# Approximate values from a learned model for materials that may not exist

Os(0001) in contact with ZnF2(100) by ML-r2SCAN+rVV10 (remark: this method failed a lab check) → work of separation W_sep 0.93 J/m2
AlAs(110)/tetragonal PbTiO3(100) heterojunction by ML-r2SCAN+rVV10 with HSE06 band edges → valence-band offset (AlAs minus PbTiO3) 1.83 eV
rhombohedral Ni8O7(O2) (R-3m) by ML-r2SCAN+U (remark: without LO-TO splitting) → top zone-centre optical mode 592 cm-1
amorphous Si87La13 oxynitride with 48% N by ML-r2SCAN+rVV10 (remark: a learned potential made the glass) → energy of formation ΔE_f -2.09 eV atom⁻¹